{"compound": "tetragonal Zr₃Te(110) on top of cubic C(111)", "method": "ML-r2SCAN+rVV10 with HSE06 band edges", "remark": "this method failed a lab check", "n-SBH [eV]": 3.95}
{"compound": "cubic CoSi(110) on top of orthorhombic Ca₃SiO(100)", "method": "ML-r2SCAN+rVV10 with HSE06 band edges", "remark": "this method failed a lab check", "n-SBH [eV]": 0.83}
{"compound": "rhombohedral Bi(0001) on top of orthorhombic SrCO₃(001), coincidence cell 2", "method": "ML-r2SCAN+rVV10 with HSE06 band edges", "remark": "this method failed a lab check", "n-SBH [eV]": 3.95}
{"compound": "Pmmn Ag3Sn(100) on P-3m1 HfS2(0001)", "method": "ML-r2SCAN+rVV10 with HSE06 band edges", "remark": "this method failed a lab check", "n-SBH [eV]": 0.21}
{"compound": "tetragonal TiAl₃(112) on top of half-Heusler LiZnN(110)", "method": "ML-r2SCAN+rVV10 with HSE06 band edges", "remark": "this method failed a lab check", "n-SBH [eV]": 0.18}
{"compound": "hexagonal Zr(0001) on top of rhombohedral Bi₂GeTe₄(0001)", "method": "ML-r2SCAN+rVV10 with HSE06 band edges", "remark": "this method failed a lab check", "n-SBH [eV]": -0.32}
{"compound": "hexagonal Ti₂InN(0001) on top of monoclinic Ta₂O₅(100)", "method": "ML-r2SCAN+rVV10 with HSE06 band edges", "remark": "this method failed a lab check", "n-SBH [eV]": 0.47}
{"compound": "orthorhombic YGe(001) on top of rhombohedral Tl₂O(0001)", "method": "ML-r2SCAN+rVV10 with HSE06 band edges", "remark": "this method failed a lab check", "n-SBH [eV]": -0.37}
{"compound": "orthorhombic TiSi(210) on top of tetragonal ZrO₂(101)", "method": "ML-r2SCAN+rVV10 with HSE06 band edges", "remark": "this method failed a lab check", "n-SBH [eV]": 1.55}
{"compound": "C40 TaGe₂(0001) on top of antifluorite Na₂O(110)", "method": "ML-r2SCAN+rVV10 with HSE06 band edges", "remark": "this method failed a lab check", "n-SBH [eV]": 0.23}
{"compound": "cubic Ir₃Ge₇(110) on top of antifluorite K₂Te(110)", "method": "ML-r2SCAN+rVV10 with HSE06 band edges", "remark": "this method failed a lab check", "n-SBH [eV]": 1.01}
{"compound": "hexagonal Hf₂S(101̄2) on top of cubic GaP(110)", "method": "ML-r2SCAN+rVV10 with HSE06 band edges", "remark": "this method failed a lab check", "n-SBH [eV]": 1.17}